A fitted model's guesses for possibly hypothetical materials

We ran ML-r2SCAN+U on monoclinic Zr2Ni(PO4)2 in P2_1/c and found that its effective mass of electrons is 8.0 m_e.
We ran ML-r2SCAN on triclinic KLi2WClO4 in P-1 and found that its static dielectric constant ε0 is 5.96.
When tetragonal LaMgAs(101) surface in P4/nmm is calculated with ML-r2SCAN, the work function Φ is 2.74 eV.
When Al0.25In0.75As/Al0.75In0.25P on Si(001) is calculated with ML-HSE06 with spin–orbit coupling (remark: this method failed a lab check), the Ev(In0.75Al0.25As) - Ev(In0.25Al0.75P) is 1.06 eV.